Approximate values from a learned model for possibly hypothetical materials:

Br8Hg3Se8V2 (Pm) / ML-r2SCAN+rVV10 / effective mass (holes) 3.9 m₀
CeCuSe3Tl (Cmcm) / ML-r2SCAN+rVV10 / effective mass (holes) 1.95 m₀